# A fitted model's guesses for materials that may not exist

When an indium monosulfide (101) [Pnnm]/hafnium oxide (101) [P42/nmc] heterostructure, fit 2 is calculated with ML-r2SCAN+rVV10 with HSE06 band edges, the valence band offset (InS relative to HfO2) is 2.66 eV.

When Na2MgHfP2O12W in Cc is calculated with ML-PBE0 (remark: without LO-TO splitting), the highest-frequency Γ mode without LO–TO splitting is 1165 cm-1.

When α-Pb3O6S is calculated with ML-DFT (r2SCAN), the ε_elec from r2SCAN is 4.20.

We ran ML-HSE06 + spin-orbit coupling on the junction between InAlP (In fraction 0.25) and AlGaAs (Al fraction 0.125), strained to GaAs (001) (remark: this method failed a lab check) and found that its conduction band offset (Al0.125Ga0.875As relative to In0.25Al0.75P) is 0.16 eV.

When the (001) C4H18B10N2 surface in C2/c (from the bulk band edges) is calculated with ML-r2SCAN+rVV10, the E_vac − E_VBM is 6.47 eV.

We ran ML-DFT (r2SCAN) on a neutral O vacancy in SrPtSiO5 in P-1 (O-rich) and found that its E_f is 2.32 eV.

We ran ML-r2SCAN+U on Sc4Ba4O11 in Cmmm (remark: without LO-TO splitting) and found that its highest-frequency Γ mode without LO–TO splitting is 759 cm-1.

We ran ML-r2SCAN with hybrid band edges on amorphous B0.6Al0.4O1.09N0.27 on GaN (remark: a learned potential made the glass; this method failed a lab check) and found that its electron injection barrier is 3.68 eV.

When SnRu2Y2 in Immm is calculated with ML-DFT (r2SCAN), the bare plasma frequency ωpl is 3.67 eV.

We ran ML-r2SCAN+rVV10 on the (102) surface of AgZn2LuTe4 in I-42m and found that its E_vac − E_VBM is 5.52 eV.

We ran ML-r2SCAN+rVV10 on a-Ta-Zn-O (cation ratio Ta:Zn = 68:32) (remark: a learned potential made the glass) and found that its E_form is -2.73 eV per atom.

When the (0001) YWO3 surface in R-3 is calculated with ML-DFT (r2SCAN), the surface energy is 1.48 J m⁻².

When Pd11Mn4Si5 in R-3m is calculated with ML-DFT (r2SCAN), the bare plasma frequency ωpl is 3.12 eV.

When Se in Ag at 800 K is calculated with ML-DFT (r2SCAN), the free energy change per solute atom on segregation from the bulk to grain boundaries is -0.31 eV.

We ran ML-DFT (r2SCAN) on the (010) Ca2SnCsTe2Cl4 surface in C2/c and found that its E_vac − E_VBM is 4.74 eV.

We ran ML-r2SCAN+U on Al2MnCaO6 in Cmcm (evaluated at temperature T = 300 K) and found that its phonon thermal conductivity of the isotopically pure crystal is 11.9 W m-1 K-1.

When Co5Fe2AlLi6 in I-4m2 is calculated with ML-DFT (r2SCAN), the ΔEf is 0.09 eV per atom.

When K on Te's site in RaIn4Te7 in P-1 is calculated with ML-r2SCAN with HSE06 band edges (remark: further charges may be stable), the (0/-1) level relative to the valence band maximum is 0.98 eV.

When a-Si-La-Al-O (cation ratio Si:La:Al = 61:31:8) is calculated with ML-DFT (r2SCAN) (remark: a learned potential made the glass), the estimated bandgap with tail states is 4.52 eV.

We ran ML-r2SCAN with HSE06 band edges on substitutional Mg on the As site in ZnSiAs2 in I-42d (at the defect's most favorable μ limit) (remark: further charges may be stable) and found that its defect formation energy at mid-gap is 2.54 eV.

When SrTl2CsBr5 in Cmc21 is calculated with ML-hybrid DFT (HSE06), the estimated band gap is 3.92 eV.

When titanium trialuminide (001) [I4/mmm] grown on iron palladium (100) [P4/mmm] is calculated with ML-r2SCAN+rVV10 (remark: this method failed a lab check), the interface separation energy is 4.31 J m⁻².

We ran ML-r2SCAN+rVV10 on BiLuSe2 in R-3m and found that its incompressibility is 53 GPa.

We ran ML-DFT (r2SCAN) on a-SiO2/(Po,Nb)Ox/a-HfO2 (Po:Nb = 50:50 in the interlayer) (remark: a learned potential made the glass; this method failed a lab check; the HfO2 is largely crystalline) and found that its threshold voltage shift is -0.790 V.

We ran ML-DFT (r2SCAN) on Y2Si7Tc9IrAu in Pmm2 and found that its incompressibility is 212 GPa.

When the (10-11) ordered Ba0.5Ca0.5Se surface in R-3m is calculated with ML-r2SCAN+rVV10, the E_vac − E_VBM is 4.36 eV.

We ran ML-r2SCAN, from the Fermi surface on MgHf9YCa2O16 in Pm and found that its average Drude plasma frequency is 1.81 eV.

We ran ML-HSE06 on a learned potential's paths on O migration by the vacancy mechanism in PbAl2O4 in P1 (charge: -2, path: the easiest) and found that its diffusion energy barrier is 0.73 eV.

We ran ML-DFT (r2SCAN) on Rb2SiAs12 in Cm and found that its electron band mass is 0.54 m_0.

We ran ML-DFT (r2SCAN) on PbCdRb2KF9 in R3 and found that its estimated band gap is 3.46 eV.

We ran ML-r2SCAN+rVV10 on the monolayer phosphorene/yttrium(10-10) interface and found that its unrelaxed work of adhesion is 4.51 J m⁻².

We ran ML-r2SCAN+rVV10 with HSE06 band edges on lead(111)/cuprous oxide (111) and found that its Schottky barrier to the conduction band is 0.90 eV.